NbAs(101) (I41md) on a SrZnO2(101) (Pnma) substrate, lattice match 2 by ML-r2SCAN+rVV10 with HSE06 band edges (remark: this method failed a lab check) -> Schottky barrier height for electrons 0.9 eV
Ta2Si(101) (I4/mcm) on a LaOBr(001) (P4/nmm) substrate by ML-r2SCAN+rVV10 with HSE06 band edges (remark: this method failed a lab check) -> Schottky barrier height for electrons 0.9 eV
Ti6O(0001) (P-31c) on a BeO2H2(101) (P212121) substrate by ML-r2SCAN+rVV10 with HSE06 band edges (remark: this method failed a lab check) -> Schottky barrier height for electrons 2.1 eV
Al(110) (Fm-3m) on a PbS(100) (Fm-3m) substrate, lattice match 2 by ML-r2SCAN+rVV10 with HSE06 band edges (remark: this method failed a lab check) -> Schottky barrier height for electrons -0.3 eV
NdGa2(0001) (P6/mmm) on a CsPbBr3(100) (Pm-3m) substrate by ML-r2SCAN+rVV10 with HSE06 band edges (remark: this method failed a lab check; 4f levels left out) -> Schottky barrier height for electrons 0.1 eV
Rh(100) (Fm-3m) on an Y3GaO6(110) (Cmc21) substrate by ML-r2SCAN+rVV10 with HSE06 band edges (remark: this method failed a lab check) -> Schottky barrier height for electrons 2.5 eV
VN(100) (Fm-3m) on a CdS(100) (F-43m) substrate by ML-r2SCAN+rVV10 with HSE06 band edges (remark: this method failed a lab check) -> Schottky barrier height for electrons 0.1 eV
Mo2GaC(0001) (P63/mmc) on a SiO2(101) (I-42d) substrate by ML-r2SCAN+rVV10 with HSE06 band edges (remark: this method failed a lab check) -> Schottky barrier height for electrons 3.0 eV
TiN(100) (Fm-3m) on a Cs2ZrCl6(110) (Fm-3m) substrate by ML-r2SCAN+rVV10 with HSE06 band edges (remark: this method failed a lab check) -> Schottky barrier height for electrons 0.4 eV
R32 Ni3Se2(10-11) on Pnma Sn2S3(101), fit 2 by ML-r2SCAN+rVV10 with HSE06 band edges (remark: this method failed a lab check) -> Schottky barrier height for electrons 0.5 eV
TaN(11-20) (P-6m2) on a K3P(0001) (P63/mmc) substrate by ML-r2SCAN+rVV10 with HSE06 band edges (remark: this method failed a lab check) -> Schottky barrier height for electrons -0.2 eV
I4/mmm In(101) on P-3m1 CaMg2As2(0001) by ML-r2SCAN+rVV10 with HSE06 band edges (remark: this method failed a lab check) -> Schottky barrier height for electrons 1.1 eV
LaRh(010) (Cmcm) on a Bi2Te3(0001) (R-3m) substrate by ML-r2SCAN+rVV10 with HSE06 band edges (remark: this method failed a lab check) -> Schottky barrier height for electrons -0.6 eV
MnAs(10-10) (P63/mmc) on a CrBr3(0001) (R-3) substrate by ML-r2SCAN+rVV10 with HSE06 band edges (remark: this method failed a lab check) -> Schottky barrier height for electrons 0.8 eV
NbSe2(0001) (P63/mmc) on a TeO3(01-12) (R-3c) substrate, lattice match 4 by ML-r2SCAN+rVV10 with HSE06 band edges (remark: this method failed a lab check) -> Schottky barrier height for electrons 0.0 eV
In(101) (I4/mmm) on a BaMg2Bi2(0001) (P-3m1) substrate by ML-r2SCAN+rVV10 with HSE06 band edges (remark: this method failed a lab check) -> Schottky barrier height for electrons 0.5 eV
Pmmn Ag3Sn(100) on Amm2 BaTiO3(010) by ML-r2SCAN+rVV10 with HSE06 band edges (remark: this method failed a lab check) -> Schottky barrier height for electrons 0.2 eV
Ti3O(0001) (P-31c) on a C(111) (Fd-3m) substrate by ML-r2SCAN+rVV10 with HSE06 band edges (remark: this method failed a lab check) -> Schottky barrier height for electrons 4.2 eV
CuS2(100) (Pa-3) on a Cd2GeAs4(001) (Pnma) substrate by ML-r2SCAN+rVV10 with HSE06 band edges (remark: this method failed a lab check) -> Schottky barrier height for electrons 0.8 eV
Pr(0001) (P63/mmc) on a MgTiO3(0001) (R-3) substrate by ML-r2SCAN+rVV10 with HSE06 band edges (remark: this method failed a lab check; 4f levels left out) -> Schottky barrier height for electrons 0.6 eV
Ta(110) (Im-3m) on a HfZrO4(001) (P21) [ferroelectric hafnia (100)] substrate by ML-r2SCAN+rVV10 with HSE06 band edges (remark: this method failed a lab check) -> Schottky barrier height for electrons 1.4 eV
TiB2(0001) (P6/mmm) on a CdSe(110) (F-43m) substrate by ML-r2SCAN+rVV10 with HSE06 band edges (remark: this method failed a lab check) -> Schottky barrier height for electrons -0.4 eV
P6/mmm TaB2(0001) on P4/nmm BaZrN2(001) by ML-r2SCAN+rVV10 with HSE06 band edges (remark: this method failed a lab check) -> Schottky barrier height for electrons 1.6 eV
Au(111) (Fm-3m) on a LaCuO2(11-20) (R-3m) substrate by ML-r2SCAN+rVV10 with HSE06 band edges (remark: this method failed a lab check) -> Schottky barrier height for electrons 2.5 eV
PdAs2(111) (Pa-3) on a La2Hf2O7(110) (Fd-3m) substrate by ML-r2SCAN+rVV10 with HSE06 band edges (remark: this method failed a lab check) -> Schottky barrier height for electrons 2.6 eV
Hf(0001) (P63/mmc) on a SrTiN2(001) (P4/nmm) substrate by ML-r2SCAN+rVV10 with HSE06 band edges (remark: this method failed a lab check) -> Schottky barrier height for electrons -0.1 eV
Mo3Te4(11-20) (R-3) on a GaSb(110) (F-43m) substrate by ML-r2SCAN+rVV10 with HSE06 band edges (remark: this method failed a lab check) -> Schottky barrier height for electrons 0.6 eV
Nb4O5(100) (P42/nmc) on a LaInO3(100) (Pnma) substrate by ML-r2SCAN+rVV10 with HSE06 band edges (remark: this method failed a lab check) -> Schottky barrier height for electrons 0.9 eV
Fm-3m TaN(100) on P-4m2 InGaSb2(100) [zincblende (110)] by ML-r2SCAN+rVV10 with HSE06 band edges (remark: this method failed a lab check) -> Schottky barrier height for electrons 0.2 eV
Fm-3m Ni(100) on Cmc21 Si2N2O(110) by ML-r2SCAN+rVV10 with HSE06 band edges (remark: this method failed a lab check) -> Schottky barrier height for electrons 4.0 eV
TiSi2(010) (Cmcm) on a CaMnO3(010) (Pnma) substrate by ML-r2SCAN+rVV10 with HSE06 band edges (remark: this method failed a lab check) -> Schottky barrier height for electrons -0.3 eV
MnSb(10-10) (P63/mmc) on a BaCO3(001) (Pnma) substrate by ML-r2SCAN+rVV10 with HSE06 band edges (remark: this method failed a lab check) -> Schottky barrier height for electrons 4.1 eV